Values estimated by a neural network (not calculations):

| Crystal | Symmetry | Theory | Debye temperature [K] |
|---|---|---|---|
| Nb2GeS4 | Pnnm | ML-r²SCAN | 383 |
| IrAgZn2 | P4/mmm | ML-r²SCAN | 305 |